Estimates, from a fitted model

Each compound, then its ML-estimated static dielectric constant
Cu1 O3 Sn1 | 11
RbZn2V2HO8 | 7.9
CaPr2MgO5 | 23
Na1.74Ag0.26MoO4 | 7.4
Hf1 O6 Sb1 Sm1 | 17
K2PH5O6 | 5.8